| Crystal | Symmetry | Method | Static refractive index n(0) |
|---|---|---|---|
| monoclinic Cr2H8PdCl6 | #14 | ML-r²SCAN+rVV10 shifted to the HSE06 gap | 1.88 |
| monoclinic CoZnF5 | #15 | ML-r²SCAN+U shifted to the HSE06 gap | 1.592 |
| C22F24K2N2Te4 | P-1 | ML-r²SCAN+rVV10 shifted to the HSE06 gap | 1.92 |
| monoclinic SrBiO4Ga | #14 | ML-r²SCAN shifted to the HSE06 gap with spin–orbit coupling | 1.99 |
| YLa(AsO4)2 | I-4m2 | ML-r²SCAN shifted to the HSE06 gap with spin–orbit coupling | 1.80 |
| Y3TaNb3AuO16 | C2/c | ML-r²SCAN shifted to the HSE06 gap | 2.18 |
| Pb5As3O9Cl | P63/m | ML-r²SCAN shifted to the HSE06 gap | 2.19 |
| triclinic Cs2Mo2TeO15N2 | #1 | ML-r²SCAN shifted to the HSE06 gap | 1.83 |
| HfH6As2OS | P21/c | ML-r²SCAN+rVV10 shifted to the HSE06 gap | 2.17 |
| K2Sc2SnO6 | C2/m | ML-r²SCAN shifted to the HSE06 gap | 1.80 |
| tetragonal ThK2I2Cl4 | #139 | ML-r²SCAN+rVV10 shifted to the HSE06 gap | 1.78 |
| monoclinic NpYRb2Se4 | #10 | ML-r²SCAN shifted to the HSE06 gap with spin–orbit coupling | 2.33 |
| ThS2Br2 | C2/m | ML-r²SCAN+rVV10 shifted to the HSE06 gap | 2.09 |
| monoclinic HgFe2Sc2Li2Br16 | #14 | ML-r²SCAN shifted to the HSE06 gap with spin–orbit coupling | 2.07 |
| Li4TiNiSn2O8 | P312 | ML-r²SCAN shifted to the HSE06 gap with spin–orbit coupling | 2.10 |
| hexagonal YTeF | #187 | ML-r²SCAN+rVV10 shifted to the HSE06 gap | 2.70 |
| rhombohedral CrAlSc2S6 | #146 | ML-r²SCAN+U shifted to the HSE06 gap | 2.71 |
| monoclinic C10H18F6N4Zr | #14 | ML-r²SCAN+rVV10 shifted to the HSE06 gap | 1.61 |
| triclinic Cu2Fe3VP6O24 | #1 | ML-r²SCAN+U shifted to the HSE06 gap | 1.88 |
| C5H9SeO2 | P21/c | ML-r²SCAN+rVV10 shifted to the HSE06 gap | 1.72 |
| CsCd2I5 | Immm | ML-r²SCAN+rVV10 shifted to the HSE06 gap | 2.08 |
| monoclinic ScCs3O3 | #12 | ML-r²SCAN+rVV10 shifted to the HSE06 gap | 1.80 |
| monoclinic Mn2Ca3Si4O14 | #15 | ML-r²SCAN+U shifted to the HSE06 gap | 1.75 |
| NaBiCl4 | P2/m | ML-r²SCAN+rVV10 shifted to the HSE06 gap | 1.91 |
| orthorhombic CuSeO4 | #63 | ML-r²SCAN+U shifted to the HSE06 gap | 1.86 |
| trigonal RuTlNaCl6 | #149 | ML-r²SCAN+rVV10 shifted to the HSE06 gap | 2.17 |
| monoclinic AgSr2SbO6 | #14 | ML-r²SCAN shifted to the HSE06 gap | 2.27 |
| Fe3OF5 | Pc | ML-r²SCAN shifted to the HSE06 gap | 1.75 |
| monoclinic C2H2F3NSe | #11 | ML-r²SCAN+rVV10 shifted to the HSE06 gap | 1.71 |
| ScWO3 | P21/c | ML-r²SCAN+U shifted to the HSE06 gap | 2.48 |
| monoclinic InCa2SiAs | #11 | ML-r²SCAN shifted to the HSE06 gap | 3.71 |
| monoclinic Hg2CN2Cl2 | #14 | ML-r²SCAN shifted to the HSE06 gap | 2.04 |